crystal  symmetry  functional  shear modulus of elasticity [GPa]
RaMg2(AsO4)2  R-3  ML-r²SCAN  43.7
EuRh2As2  I4/mmm  ML-r²SCAN  44.8
Ga2CrTe4  P-3m1  ML-r²SCAN  11.8
Ti2In2Ag2GaAl  P-4m2  ML-r²SCAN  46.9